crystal; space group; system; method; remark; result
Zn(0001) on CdF2(111) (fluorite structure); -; -; ML-r2SCAN+rVV10 with HSE06 band edges; -; electron barrier height 0.28 eV
MgSe; P42/mnm; Mg on Se's site; ML-HSE06 hybrid DFT; further charges may be stable; (1+/0) level relative to the valence band maximum 2.64 eV
BaHf0.5Sn0.5O3/BaSnO3, coherently strained to (001)-oriented PrScO3; -; -; an ML model of a dielectric-dependent hybrid + SOC; this method failed a lab check; conduction band offset ΔE_c (positive if lower in the first layer) -3.39 eV
WGaBiO6; #163; -; ML-r2SCAN meta-GGA; -; effective mass (holes) 0.53 m_0
Ca8Ge15RuO40; #6; -; ML-r2SCAN meta-GGA; without LO-TO splitting; highest-frequency Γ mode without LO–TO splitting 812 1/cm
glassy gallium-nitrogen-hydrogen (89 at.% Ga, 6 at.% N and 5 at.% H, mass density 2.344 g cm⁻³); -; -; ML-r2SCAN+rVV10; a learned potential made the glass; ΔE_f 0.09 eV per atom
Ca0.5Pb0.5Zr0.25Hf0.75O3/La0.5Bi0.5Sc0.5Lu0.5O3, coherently strained to (001)-oriented Ba0.5Sr0.5HfO3; -; -; an ML model of a dielectric-dependent hybrid + SOC; this method failed a lab check; valence band offset ΔE_v (positive if lower in the second layer) 0.16 eV
Fm-3m Au(111) on I-42d AgGaSe2(101); -; -; ML-r2SCAN+rVV10; this method failed a lab check; W_sep 1.03 J/m^2
glassy arsenic-antimony-sulfur (49 at.% As, 14 at.% Sb and 37 at.% S); -; -; ML-r2SCAN meta-GGA; a learned potential made the glass; zero-frequency dielectric constant 14.8
GaN–a-Be0.9Sn0.1O1.1 interface; -; -; ML-r2SCAN with hybrid band edges; "a learned potential made the glass; this method failed a lab check"; conduction-edge offset (insulator minus the semiconductor) 1.50 eV
Au2BaSb2; #111; -; ML-r2SCAN meta-GGA; -; plasma frequency ω_p 3.90 eV
ZnThSbN; #129; -; ML-r2SCAN+rVV10; -; rigidity modulus 34.7 GPa